MgB2O4 (space group I422)
functional: ML-DFT-r2SCAN
remark: without LO-TO splitting
top optical phonon: 1236 cm⁻¹

Mg6V2O9 (space group P-31m)
functional: ML-r2SCAN+U
remark: without LO-TO splitting
top optical phonon: 652 cm⁻¹

Pr3VAg3HSe8 (space group Pccm)
functional: ML-r2SCANh
remark: without LO-TO splitting
top optical phonon: 930 cm⁻¹

olivine-type Mn2GeSe4
functional: ML-DFT-r2SCAN
remark: without LO-TO splitting
top optical phonon: 292 cm⁻¹

Sb2Se2S (space group P63mc)
functional: ML-r2SCAN+rVV10
remark: without LO-TO splitting
top optical phonon: 268 cm⁻¹

CeRuH6 (space group R-3m)
functional: ML-r2SCAN+rVV10
remark: without LO-TO splitting
top optical phonon: 1843 cm⁻¹

ordered InAs0.8P0.2 (space group I-4)
functional: ML-DFT-r2SCAN
remark: without LO-TO splitting
top optical phonon: 293 cm⁻¹

defect pyrochlore CsFe2F6 (space group Pnma)
functional: ML-r2SCAN+U
remark: without LO-TO splitting
top optical phonon: 559 cm⁻¹

Mg2Cr3MoS8O3 (space group P4/nmm)
functional: ML-r2SCAN+U
remark: without LO-TO splitting
top optical phonon: 732 cm⁻¹

Zr3V7Cr2TeO24 (space group P3)
functional: ML-r2SCAN+U
remark: without LO-TO splitting
top optical phonon: 806 cm⁻¹

NiPt3Al4 (space group P21/m)
functional: ML-DFT-r2SCAN
remark: without LO-TO splitting
top optical phonon: 371 cm⁻¹

Al4MoWO10 (space group Cm)
functional: ML-DFT-r2SCAN
remark: without LO-TO splitting
top optical phonon: 873 cm⁻¹